Estimated by a model fitted to DFT

wurtzite GaN in P63mc, Li on Ga's site next to interstitial vanadium (V, which isn't a vacancy)
functional: ML-estimated HSE06
binding energy of the complex (Li_Ga′′ + vanadiumᵢ••• ⇌ (Li_Ga–vanadiumᵢ)•, energy released on pairing): 4.34 eV

zinc-blende GaAs in F-43m, substitutional Mg on the Ga sublattice next to substitutional Ti on the Ga sublattice
functional: surrogate HSE06
binding energy (positive if they attract) (Fermi level at the valence band's top): 0.34 eV

anatase TiO2 in I41/amd, Zn_Ti substitution beside Sc on the Ti site
functional: ML-predicted HSE06
energy lowering upon pairing, Sc_Ti(-1) + Zn_Ti(-2) → Sc_Ti–Zn_Ti(-3): -0.19 eV

BN in F-43m, V_B defect with the Hf_B substitutional defect as its nearest neighbour
functional: ML-HSE06
binding energy (Fermi level at the valence band's top): 1.58 eV

polar orthorhombic HfO2, O substituting for Hf next to an Y atom occupying a Hf site
functional: estimated HSE06
Fermi-level-dependent binding energy at the conduction band's bottom: -0.1 eV

4H-SiC, Mg on Si's site next to interstitial Fe
functional: ML-predicted HSE06
binding energy with pair and constituents neutral: 3.5 eV

C in Fd-3m, Ga substituting for C paired with an extra, interstitial Na atom
functional: ML-predicted HSE06
charge-neutral pair binding energy: 5.77 eV

elemental silicon (Si), silicon vacancy next to an interstitial vanadium atom
functional: ML-estimated HSE06
binding energy (positive if they attract) (Fermi level at the valence band's top): 1.75 eV